Cr (110) on NaTaO3 (010) (orthorhombic perovskite type) by ML-r2SCAN+rVV10 (remark: this method failed a lab check) -> work of separation 0.90 J/m²
Ga (010) on Y2Si2O7 (110) (thortveitite type) by ML-r2SCAN+rVV10 (remark: this method failed a lab check) -> work of separation 0.73 J/m²
Ir (111) on Ga2O3 (01−12) (corundum structure) by ML-r2SCAN+rVV10 (remark: this method failed a lab check) -> work of separation 1.80 J/m²
La (111) on TiO2-ended BaTiO3 (001) (cubic perovskite type) by ML-r2SCAN+rVV10 (remark: this method failed a lab check) -> work of separation 2.80 J/m²